Read every value below as a machine-learned estimate of what the stated method would give, not as a calculation or measurement. Some random noise has been added.

Checked the ML-DFT-HSE06 binding energy for neutral pair from neutral constituents (> 0 is attractive) for interstitial F next to interstitial Sc in Cu2O (Pn-3m) and got 2.85 eV.
For As on Zn's site next to interstitial Co in zinc-blende ZnSe (F-43m), we find the ML-DFT-HSE06 association energy (isolated defects minus complex) for neutral pair from neutral constituents to be 2.1 eV.
As for an overlayer of In(101) on MoSi-terminated Mo3Si(001) with 5.9 atoms/nm² of chlorine at the buried interface (remark: this method has passed no lab check, and failed one on pairs that react), the work of separation (relaxed separated slabs minus the joined interface, per unit area, with the impurity on its preferred side) with ML-r2SCAN+rVV10 comes out at 0.8 J m⁻².
Method: ML-DFT-HSE06; property: pairing energy for neutral defects (energy cost of separating the pair); structure: a vacancy of O next to Au on N's site in Si2N2O (Cmc21); value: 2.54 eV.
Modelling the Pd(001)/Pd-terminated PdCoO2(0001) junction incorporating 4.9 nitrogen atoms per square nanometre (remark: this method has passed no lab check, and failed one on pairs that react) with ML-r2SCAN+rVV10, one finds that the work of adhesion (energy per area to part the interface into relaxed surfaces, leaving the impurity where the energy is lower) is 3.4 J m⁻².
The table lists the ML-DFT-HSE06 binding energy E_b for neutral defects (energy released on pairing) for an Ag–Nb defect pair (Ag(Ge)–Nbᵢ) in zinc-blende SiGe (modeled as an ordered alloy) as 1.48 eV.
In the ML-DFT-HSE06 description of the (Pt_{i}–Mo_{i}) defect complex in tetragonal SrTiO3 (I4/mcm), the pairing energy (positive if bound) for neutral defects is 1.0 eV.
What does ML-r2SCAN+rVV10 give for the separation energy per unit area (after relaxation, impurity kept on the side that minimizes the energy) of a layer of Ru(0001) on a substrate of tetragonal zirconia-structured HfO2(001) with carbon at an areal density of 9.2 nm^-2 sandwiched between them (remark: this method failed a lab check: a work of adhesion's change between two substrates)? 1.2 J m⁻².
The table lists the ML-DFT-HSE06 binding energy (positive if they attract) (between neutral defects) for an iron atom occupying a germanium lattice site neighboring a tellurium atom occupying an oxygen lattice site in rutile GeO2 (P42/mnm, no. 136) as 1.8 eV.
For a single copper interstitial at the interface between YIr and Si(100) (remark: an idealized interface), the bulk-to-interface segregation energy expected from ML-DFT-r2SCAN is about -2.2 eV.
Based on ML-DFT-r2SCAN, the dopant segregation energy (positive if the dopant prefers the semiconductor interior to every interface site) for gallium substituting for Si located at the SiGe(100)/CaGe boundary (remark: an idealized interface) is estimated at -0.87 eV.
At the ML-DFT-r2SCAN level, the segregation energy (energy change on moving the dopant from inside the semiconductor to its most stable interface site) for one aluminum atom in place of a host Si atom at the boundary between Si(110) and a film of Mo3Ga (remark: an idealized interface) is -1.6 eV.
At the ML-DFT-r2SCAN level, the solute segregation energy (energy with the dopant at its preferred interface site less that with it in the semiconductor) for platinum at an interstitial site at the interface between NiSi2 and Ge(100) (remark: an idealized interface) is -1.95 eV.
For ML WS2 containing cadmium substituting for W and an extra manganese atom on the monolayer as nearest neighbours, we find the ML-DFT-HSE06 neutral complex binding energy to be about 2.3 eV.
For a layer of Au(001) on a substrate of V-terminated VB2(0001) with nitrogen at 1/3 monolayer coverage sandwiched between them (remark: this method has passed no lab check, and failed one on pairs that react), ML-r2SCAN+rVV10 gives the work of separation after relaxation as 2.0 J m⁻².
